Estimates for ideal, clean interfaces

At the surrogate r²SCAN+rVV10 level, a film of Co(0001) on Cu2O(111) (cuprite type) (remark: this method failed a lab check: a work of adhesion's change between two substrates) shows an ideal work of separation (W_sep) of 2.32 J m⁻².
According to surrogate r²SCAN+rVV10, Fm-3m Ac(111) on Pnma Sr3SiO(100) (remark: this method failed a lab check: work of separation) has a separation work of 0.83 J m⁻².
According to surrogate r²SCAN+rVV10, WC(10-10)/Ca4P2O(001) (remark: this method failed a lab check: work of separation) has a separation work of 1.22 J m⁻².
At the surrogate r²SCAN+rVV10 level, P4/mmm MnPd(110) on Pm-3m NdCd(110) shows a separation work of 2.56 J m⁻².
According to surrogate r²SCAN+rVV10, Fe(111)/YAlO3(100) (remark: this method failed a lab check: work of separation) has a separation work of 1.36 J m⁻².
According to surrogate r²SCAN+rVV10, Rh(100)/SrMoO4(001) (remark: this method failed a lab check: work of separation) has a separation work of 1.19 J m⁻².
According to surrogate r²SCAN+rVV10, I41/a SrZnF4(112) on P4/mmm K2PdCl4(100) has a separation work of 0.35 J m⁻².
At the surrogate r²SCAN+rVV10 level, Fm-3m Pb(110) on Fm-3m Au(111) shows a separation work of 1.59 J m⁻².
At the surrogate r²SCAN+rVV10 level, VIr3(111)/InBO3(10-11) (remark: this method failed a lab check: work of separation) shows a separation work of 1.5 J m⁻².
According to surrogate r²SCAN+rVV10, LaCu2(0001)/Li3As(10-10) (remark: this method failed a lab check: work of separation) has a separation work of 1.27 J m⁻².
At the surrogate r²SCAN+rVV10 level, Pa-3 PdAs2(100) on F-43m SiC(110) (remark: this method failed a lab check: work of separation) shows a separation work of 2.29 J m⁻².
According to surrogate r²SCAN+rVV10, NbAs2(10-1)/Ag(111) has a separation work of 1.51 J m⁻².
According to surrogate r²SCAN+rVV10, a film of Bi(0001) on YF3(010) (β-YF3 type) (remark: this method failed a lab check: a work of adhesion's change between two substrates) has an ideal work of separation (W_sep) of 0.21 J m⁻².
At the surrogate r²SCAN+rVV10 level, I4/mcm AgAuF4(110) on Fm-3m SrTe(100) shows a separation work of 0.96 J m⁻².
According to surrogate r²SCAN+rVV10, Pm-3m HfIr3(111) on C2/m TaSb2(10-1) has a separation work of 2.48 J m⁻².
According to surrogate r²SCAN+rVV10, Os(0001)/LaRhO3(110) (remark: this method failed a lab check: work of separation) has a separation work of 2.67 J m⁻².
At the surrogate r²SCAN+rVV10 level, Fd-3m TiW(100) [bcc (100)] on R-3m Ti8C5(0001) shows a separation work of 4.79 J m⁻².
At the surrogate r²SCAN+rVV10 level, P6/mmm CoSn(10-10) on Amm2 BaTiO3(100) (remark: this method failed a lab check: work of separation) shows a separation work of 1.53 J m⁻².
At the surrogate r²SCAN+rVV10 level, ZrRh3(110)/Mo3Ga(110) shows a separation work of 5.61 J m⁻².
According to surrogate r²SCAN+rVV10, Fm-3m LaH2(111) on I4122 CdAs2(100) (remark: this method failed a lab check: work of separation) has a separation work of 1.44 J m⁻².
According to surrogate r²SCAN+rVV10, NbPd3(001)/HoTl(111) has a separation work of 3.21 J m⁻².
At the surrogate r²SCAN+rVV10 level, Fm-3m NdSe(100) on I41/a SrMoO4(001) (remark: this method failed a lab check: work of separation) shows a separation work of 0.9 J m⁻².
At the surrogate r²SCAN+rVV10 level, ThRh3(110)/CaCrO4(101) (remark: this method failed a lab check: work of separation) shows a separation work of 2.12 J m⁻².
At the surrogate r²SCAN+rVV10 level, MgPd(110)/TaO2(110) shows a separation work of 1.59 J m⁻².